Surrogate-model predictions

1. Ge(110)/SrCN2(01-12) junction: ML-r2SCAN+rVV10 ideal work of separation 0.91 J m-2
2. AgIn5Se8(001)/KAuO2(010) junction: ML-r2SCAN+rVV10 ideal work of separation 0.4 J m-2
3. P6/mmm ZrB2(0001) on 6H SiC(0001)B: ML-r2SCAN+rVV10 (remark: this method failed a lab check: work of separation) ideal work of separation 6.19 J m-2
4. TiSe(10-10)/Ta3Al2C(110) junction: ML-r2SCAN+rVV10 ideal work of separation 2.43 J m-2
5. Fm-3m InTe(100) on P-31m Ta2N(0001): ML-r2SCAN+rVV10 ideal work of separation 2.67 J m-2
6. Li(110)/Mo5Si3(110) junction: ML-r2SCAN+rVV10 ideal work of separation 2.36 J m-2
7. SrMg(111)/YGe3(001) junction: ML-r2SCAN+rVV10 ideal work of separation 1.71 J m-2
8. R32 Ni3Se2(10-11) on Pnma Nb2C(100): ML-r2SCAN+rVV10 ideal work of separation 2.72 J m-2
9. MgPd(110)/TaB2(10-11) junction: ML-r2SCAN+rVV10 ideal work of separation 2.61 J m-2
10. V2GaC(0001)/PdCu3(100) junction: ML-r2SCAN+rVV10 ideal work of separation 4.58 J m-2
11. Co2MnSi(211)/cubic PbTiO3(100) junction: ML-r2SCAN+rVV10 (remark: this method failed a lab check: work of separation) ideal work of separation 1.74 J m-2
12. Ag(110)/ZnAl2Te4(100) junction: ML-r2SCAN+rVV10 (remark: this method failed a lab check: work of separation) ideal work of separation 0.71 J m-2
13. trigonal Si3N4(10-10)/ScNiBi(110) junction: ML-r2SCAN+rVV10 ideal work of separation 2.64 J m-2
14. LiBr(110)/KMgH3(100) junction: ML-r2SCAN+rVV10 ideal work of separation 0.37 J m-2
15. NiSb2(010)/TaP(101) junction: ML-r2SCAN+rVV10 ideal work of separation 1.72 J m-2
16. Sc4C3(110)/KI(110) junction: ML-r2SCAN+rVV10 ideal work of separation 0.77 J m-2
17. TiN(100)/BiS2(10-1) junction: ML-r2SCAN+rVV10 (remark: this method failed a lab check: work of separation) ideal work of separation 1.08 J m-2
18. P63/mcm Hf5Ge3(10-10) on Pna21 BeSiN2(010): ML-r2SCAN+rVV10 (remark: this method failed a lab check: work of separation) ideal work of separation 2.84 J m-2
19. TiRe(110)/Mg(0001) junction: ML-r2SCAN+rVV10 ideal work of separation 2.89 J m-2
20. Tc(10-10)/Pt2Ge3(100) junction: ML-r2SCAN+rVV10 ideal work of separation 3.46 J m-2
21. P42/mnm MgF2(100) on R3c ZnSnO3(11-20): ML-r2SCAN+rVV10 ideal work of separation 2.05 J m-2
22. P42/mnm MoO2(100) on Fd-3m Bi2Ir2O7(100): ML-r2SCAN+rVV10 ideal work of separation 1.1 J m-2
23. P6/mmm ScB2(11-20) on P-6m2 ZrTe(10-11): ML-r2SCAN+rVV10 ideal work of separation 3 J m-2
24. P63/mmc Cr2AlC(0001) on P63/mmc Sr(10-11): ML-r2SCAN+rVV10 ideal work of separation 2.14 J m-2